A fitted model's guesses for real and hypothetical materials (not first-principles results).

Calculations on a (001) slab of monoclinic MgSb₂Te₂O₂ (C2/m, monoclinic) with ML-r2SCAN yield an ionization potential of 4.84 eV.
With ML-r²SCAN+rVV10, we obtain for the (0001) surface of SrGa2Te2S2 (R-3m) an ionization potential of 5.88 eV.
Calculations on a (100) slab of tetragonal LiSrCuGeSe₄ (I4̄, tetragonal) with ML-r²SCAN+rVV10 yield an ionization potential of 5.30 eV.
Calculations on the (010) surface of Hg(IO3)2 (Pca21) with ML-r2SCAN yield an ionization potential of 7.51 eV.
Calculations on the (110) surface of CuFeSe2 (I-42d) with ML-r2SCAN yield an ionization potential of 5.53 eV.
With ML-r²SCAN+U, we obtain for a (103) slab of orthorhombic Mn₃SiO₈ (Pmc2₁, orthorhombic) an ionization potential of 7.31 eV.
Calculations on a (0001) slab of trigonal MgInCl₃ (P31m, trigonal) with ML-r²SCAN+rVV10 yield an ionization potential of 6.12 eV.
Calculations on a (010) slab of monoclinic AgZn₂AlS₄ (Cm, monoclinic) with ML-r2SCAN yield an ionization potential of 6.03 eV.
Calculations on a (011̄2) slab of trigonal LaAlN₂ (P3₁21, trigonal) with ML-r2SCAN yield an ionization potential of 4.06 eV.
With ML-r²SCAN+rVV10, we obtain for a (100) slab of monoclinic K₂HgSnTe₂Se₂ (C2, monoclinic) an ionization potential of 5.42 eV.
Calculations on a (100) slab of orthorhombic Ag₂CdSiSe₃S (Pmn2₁, orthorhombic) with ML-r²SCAN+rVV10 yield an ionization potential of 5.59 eV.
With ML-r2SCAN, we obtain for the (01-12) surface of Cs2KSc3F12 (R-3m) an ionization potential of 8.25 eV.
With ML-r²SCAN+rVV10, we obtain for a (101̄2) slab of trigonal KPbScCl₆ (P3̄1c, trigonal) an ionization potential of 7.21 eV.
Calculations on a (001) slab of monoclinic (AlI)(I₂) (P2₁/c, monoclinic) with ML-r²SCAN+rVV10 yield an ionization potential of 6.68 eV.
Calculations on a (0001) slab of rhombohedral MnSnO₃ (R3̄, rhombohedral) with ML-r2SCAN yield an ionization potential of 4.56 eV.
With ML-r²SCAN+rVV10, we obtain for a (100) slab of orthorhombic SrTeS₃ (Pna2₁, orthorhombic) an ionization potential of 5.27 eV.
Calculations on a (010) slab of orthorhombic LiNaO (Cmc2₁, orthorhombic) with ML-r2SCAN yield an ionization potential of 3.03 eV.
Calculations on a (101) slab of tetragonal Hf₃Al₄Zn₂Te₃Se₁₄ (P4̄, tetragonal) with ML-r2SCAN yield an ionization potential of 5.51 eV.
Calculations on a (101̄1) slab of rhombohedral GdGaO₃ (R3̄c, rhombohedral) with ML-r2SCAN yield an ionization potential of 6.15 eV.
Calculations on the (001) surface of CsCaAs (P4/nmm) with ML-r2SCAN yield an ionization potential of 2.01 eV.
Calculations on a (010) slab of triclinic Fr₂Ag₂Cd₃O₅ (P1̄, triclinic) with ML-r2SCAN yield an ionization potential of 3.70 eV.
With ML-r2SCAN, we obtain for a (001) slab of monoclinic NiHfS₂ (C2/c, monoclinic) an ionization potential of 4.89 eV.
With ML-r2SCAN, we obtain for the (001) surface of Sc2Ga2Ti5O16 (C2/m) an ionization potential of 7.10 eV.
Calculations on a (211) slab of tetragonal Mg₃Bi₂ (P4₂/nmc, tetragonal) with ML-r2SCAN yield an ionization potential of 4.43 eV.
With ML-r²SCAN+rVV10, we obtain for a (112̄0) slab of trigonal Zn₃Se₂S (P3m1, trigonal) an ionization potential of 6.08 eV.
With ML-r2SCAN, we obtain for a (001) slab of monoclinic AgZnAlTe₃ (Cm, monoclinic) an ionization potential of 5.25 eV.
Calculations on a (011) slab of triclinic Mn₂VFeBi₂O₁₀ (P1̄, triclinic) with ML-r²SCAN+U yield an ionization potential of 5.29 eV.
With ML-r2SCAN, we obtain for a (010) slab of orthorhombic ordered Cd₀.₂₅Zn₀.₇₅O (Pmn2₁, orthorhombic) an ionization potential of 5.83 eV.
With ML-r2SCAN, we obtain for a (211) slab of orthorhombic WBi₆O₁₂ (Pnnm, orthorhombic) an ionization potential of 5.41 eV.
With ML-r²SCAN+rVV10, we obtain for a (001) slab of triclinic MnCs₂F₁₂ (P1̄, triclinic) an ionization potential of 8.81 eV.
With ML-r2SCAN, we obtain for a (010) slab of orthorhombic Cd₂GeO₄ (Cmc2₁, orthorhombic) an ionization potential of 6.45 eV.
With ML-r²SCAN+rVV10, we obtain for a (101̄1) slab of rhombohedral K₄Na₆Li₂Cd₃Sb₆ (R3̄m, rhombohedral) an ionization potential of 2.95 eV.